formula  functional  remark  zero-frequency dielectric constant
amorphous Sn42Al38Zn14Si6 oxide  ML-DFT (r2SCAN)  a learned potential made the glass  11.7
SeS glass (atomic ratio Se:S = 29:71)  ML-DFT (r2SCAN)  a learned potential made the glass  5.37
Ta19.7Ba15.5O64.8 glass  ML-DFT (r2SCAN)  a learned potential made the glass  14.2
amorphous Cu53W38Si9 oxide  ML-DFT (r2SCAN)  a learned potential made the glass  10.4
In10.2Te8.4Si8.4Ge8.1O65 glass  ML-DFT (r2SCAN)  a learned potential made the glass  10.5
Zr22.4Bi7.8La5.3O64.5 glass  ML-DFT (r2SCAN)  a learned potential made the glass  25.1
GeTeSe glass (atomic ratio Ge:Te:Se = 17:36:47)  ML-DFT (r2SCAN)  a learned potential made the glass  15.1
Si–Ca–Al–O–N glass (26.5 at.% Si, 10.4 at.% Ca, 4.6 at.% Al, 35.1 at.% O and 23.4 at.% N)  ML-DFT (r2SCAN)  a learned potential made the glass  8.8
Si13.3Zr12.6Zn11.1O63 glass  ML-DFT (r2SCAN)  a learned potential made the glass  12.0
Zr22.6Ti7.7Ba4.5O65.2 glass  ML-DFT (r2SCAN)  a learned potential made the glass  22.0
glassy TiC (atomic ratio Ti:C = 79:21, density 2.384 g/cm³)  ML-DFT (r2SCAN)  a learned potential made the glass  16.8
AsTeSe glass (atomic ratio As:Te:Se = 26:46:28)  ML-DFT (r2SCAN)  a learned potential made the glass  21.8
amorphous Te90Zr10 oxynitride with 48% N  ML-DFT (r2SCAN)  a learned potential made the glass  22.4
amorphous Al53B27Na14Ge6 oxide  ML-DFT (r2SCAN)  a learned potential made the glass  6.63
Sc21.2Al12La6.8O60 glass  ML-DFT (r2SCAN)  a learned potential made the glass  17.8
Sc35.6K7.3O57.1 glass  ML-DFT (r2SCAN)  a learned potential made the glass  17.0
Hf18.3La9.5Zr5.3B2.1O64.7 glass  ML-DFT (r2SCAN)  a learned potential made the glass  20.9
amorphous Ca92Nb8 oxide  ML-DFT (r2SCAN)  a learned potential made the glass  14.5
amorphous Sn53Cr37Sb10 oxide  ML-DFT (r2SCAN)  a learned potential made the glass  13.7
CSeH glass (atomic ratio C:Se:H = 23:31:46, density 1.954 g/cm³)  ML-DFT (r2SCAN)  a learned potential made the glass  6.84
Ta24.6Ti4.7O70.8 glass  ML-DFT (r2SCAN)  a learned potential made the glass  20.5
Ba39.6Li5.9Si4O50.5 glass  ML-DFT (r2SCAN)  a learned potential made the glass  17.2
SiTeS glass (atomic ratio Si:Te:S = 25:64:11)  ML-DFT (r2SCAN)  a learned potential made the glass  12.7
Si–Mg–B–O–N glass (28.1 at.% Si, 9.9 at.% Mg, 3.3 at.% B, 34 at.% O and 24.7 at.% N)  ML-DFT (r2SCAN)  a learned potential made the glass  7.28
Hf26Ge7.3O66.7 glass  ML-DFT (r2SCAN)  a learned potential made the glass  16.1
Si24.34B10.23Mg0.71O64.73 glass  ML-DFT (r2SCAN)  a learned potential made the glass  3.73
HfTeSe glass (atomic ratio Hf:Te:Se = 17:7:76)  ML-DFT (r2SCAN)  a learned potential made the glass  14.4
B25.7Sr17.9O56.4 glass  ML-DFT (r2SCAN)  a learned potential made the glass  8.4
GaZnSe glass (atomic ratio Ga:Zn:Se = 36:12:52)  ML-DFT (r2SCAN)  a learned potential made the glass  12.3
Ca12.8Zr12.4Si12.4O62.4 glass  ML-DFT (r2SCAN)  a learned potential made the glass  12.5
SbSeS glass (atomic ratio Sb:Se:S = 39:43:18)  ML-DFT (r2SCAN)  a learned potential made the glass  26.9
Si23.6Y6Al5.6O64.7 glass  ML-DFT (r2SCAN)  a learned potential made the glass  6.33